Al4S7Sn in Pc by ML-DFT-r2SCAN -> static dielectric constant ε0 11.6